Properties predicted by machine learning.

formula, symmetry, system, functional, remark, result
"amorphous silicon germanium titanium tantalum oxide (Ge/(Si+Ge+Ti+Ta) = 0.31, Ti/(Si+Ge+Ti+Ta) = 0.14, Ta/(Si+Ge+Ti+Ta) = 0.12)", -, -, ML-r2SCAN+rVV10, a learned potential made the glass, mass density (ρ) 3.45 g/cc
amorphous La50Sb31Al19 oxynitride with 37% N, -, -, ML-r²SCAN, a learned potential made the glass, estimated band gap (tail states included) 2.49 eV
BAs(001)/HfMo2 interface, -, -, ML-r²SCAN, -, specific interface energy γi 0.77 J/m2
"amorphous aluminum magnesium germanium silicon oxide (Mg/(Al+Mg+Ge+Si) = 0.23, Ge/(Al+Mg+Ge+Si) = 0.09, Si/(Al+Mg+Ge+Si) = 0.07)", -, -, ML-r2SCAN+rVV10, a learned potential made the glass, mass density (ρ) 3.23 g/cc
PdHgLa12Se10, "Cm, monoclinic", -, ML-r2SCAN+rVV10, -, unscreened plasma frequency 1.95 eV
YHf3N2, "Cmcm, orthorhombic", "neutral N vacancy, N-rich", ML-r²SCAN, -, energy of formation 3.96 eV
Ca4SrO5, I4/m, Cl on O's site, ML-r2SCAN with HSE06 band edges, further charges may be stable, donor level (+/0) above Ev 5.17 eV
ZrPtGe(100) contact on Lu2O3(110), -, -, ML-r2SCAN+rVV10 with HSE06 band edges, this method failed a lab check, electron barrier height 1.18 eV